# Machine-learning estimates for known or invented materials (not simulated directly)

ML-r²SCAN with HSE06 band edges run on CaSc2O4 (space group Cmcm), Zr on Sc's site (remark: further charges may be stable) finished: (0/+1) defect level above the top of the valence band = 4.3 eV
ML-r²SCAN with HSE06 band edges run on Be2GeSiAs4 (space group I-4), Nb(Si) (remark: further charges may be stable) finished: (0/+1) defect level above the top of the valence band = 0.3 eV
ML-HSE06 run on potassium metazirconate (space group Cmcm), Si(Zr) (remark: further charges may be stable) finished: (0/+1) defect level above the top of the valence band = 1.1 eV
ML-r²SCAN with HSE06 band edges run on FrYO4 (space group Cmmm), Cl(O) (remark: further charges may be stable) finished: (0/+1) defect level above the top of the valence band = 1.3 eV
ML-r²SCAN with HSE06 band edges run on strontium trisulfide (space group P-421m), F(S) (remark: further charges may be stable) finished: (0/+1) defect level above the top of the valence band = 0.5 eV
ML-HSE06 run on SrGd2Nb2O9 (space group Cmc21), La(Sr) (remark: further charges may be stable) finished: (0/+1) defect level above the top of the valence band = 4.0 eV
ML-r²SCAN with HSE06 band edges run on CaCd2As2 (space group P-3m1), As(Cd) (remark: further charges may be stable) finished: (0/+1) defect level above the top of the valence band = 0.7 eV
ML-DD-RSH-CAM run on C16H6O8Pb2 (space group C2/m), Cl(O) (remark: further charges may be stable) finished: (0/+1) defect level above the top of the valence band = 2.7 eV